{"formula": "Ga2Se3(010)/YNiSb(110) junction", "xc": "ML-r2SCAN+rVV10 with HSE06 band edges", "valence band step from YNiSb to Ga2Se3 [eV]": -1.12}
{"formula": "CoClO2(10-14)", "sg": "R-3m, no. 166", "xc": "ML-r2SCAN+U", "specific surface energy [J/m^2]": 0.33}
{"formula": "crystalline MoTiN2 on amorphous Al2O3 with 2 O/nm² between them", "xc": "ML-r²SCAN", "remark": "a learned potential made the glass; this method failed a lab check", "WF_eff [eV]": 4.63}
{"formula": "intermetallic Zr2IrZn6", "sg": "P-3m1, no. 164", "xc": "ML-r²SCAN", "G [GPa]": 35.8}